Estimated by a model fitted to DFT

- zinc-blende AlAs [F-43m], interstitial Cl next to interstitial N: ML-HSE binding energy (positive if they attract) (Fermi level at the conduction band's bottom) 0.19 eV
- monoclinic gallia, phosphorus–molybdenum complex (P_{Ga}–Mo_{Ga}): ML-estimated HSE (remark: shallow levels aren't counted) transition level above valence band (+3/+2) 2.49 eV